Within ML-r2SCAN+D3, melt-quenched amorphous Ge–As–Sb–Se (27 at.% Ge, 10 at.% As, 21 at.% Sb and 42 at.% Se) (remark: a learned potential made the glass) is found to have a per-atom formation energy of -0.07 eV per atom. Within ML-DFT (r2SCAN), amorphous Mg53Al38Ti9 oxide (remark: a learned potential made the glass) is found to have a per-atom formation energy of -2.98 eV per atom. melt-quenched amorphous Te-Ta-O-N (cation ratio Te:Ta = 85:15, N/(N+O) = 0.18) was studied in ML-DFT (r2SCAN) (remark: a learned potential made the glass), where its per-atom formation energy equals -1.45 eV per atom. amorphous Sc44Ta34Ge22 oxide was studied in ML-DFT (r2SCAN) (remark: a learned potential made the glass), where its per-atom formation energy equals -3.00 eV per atom. melt-quenched amorphous SiMgAlO$_{x}$ (Si:Mg:Al = 51:32:17) was studied in ML-DFT (r2SCAN) (remark: a learned potential made the glass), where its per-atom formation energy equals -2.95 eV per atom. Within ML-DFT (r2SCAN), melt-quenched amorphous SiAlO$_{x}$ (Si:Al = 84:16) (remark: a learned potential made the glass) is found to have a per-atom formation energy of -2.93 eV per atom. amorphous La49Si32Y19 oxynitride with 20% N was studied in ML-DFT (r2SCAN) (remark: a learned potential made the glass), where its per-atom formation energy equals -3.06 eV per atom. amorphous Sn19Ga5Se76 was studied in ML-r2SCAN+D3 (remark: a learned potential made the glass), where its per-atom formation energy equals -0.18 eV per atom. melt-quenched amorphous AlTaYO$_{x}$ (Al:Ta:Y = 72:25:3) was studied in ML-DFT (r2SCAN) (remark: a learned potential made the glass), where its per-atom formation energy equals -3.09 eV per atom. melt-quenched amorphous Ge–Sb–Te (18 at.% Ge, 9 at.% Sb and 73 at.% Te) was studied in ML-r2SCAN+D3 (remark: a learned potential made the glass), where its per-atom formation energy equals 0.06 eV per atom. Within ML-r2SCAN+D3, melt-quenched amorphous AsSe (atomic ratio As:Se = 30:70) (remark: a learned potential made the glass) is found to have a per-atom formation energy of 0.01 eV per atom. amorphous Si41Sc27Ti23Y9 oxide was studied in ML-DFT (r2SCAN) (remark: a learned potential made the glass), where its per-atom formation energy equals -3.21 eV per atom.